titanium gallium boride Ti3GaB in Cmcm, (130) face by an ML model of the study of adsorption in HSE06+D4 (starting from r2SCAN's structures) => energy of adsorption of hydrogen from D4-corrected HSE06 -1.47 eV
mullite-type Al2Fe2Bi2O9, Sn_{Bi} defect, in the growth that favours it most by ML-r2SCAN with HSE06 band edges (remark: further charges may be stable) => formation energy for E_F in the middle of the band gap 1.54 eV
CdAl4Be2Si2P10 in Cmm2 by ML-GW (G0W0 from r2SCAN) => estimated band-gap energy 1.85 eV
Sn6Zn3Ti24Sc4Sr in Pnma by ML-DFT (r2SCAN) => plasma frequency 1.28 eV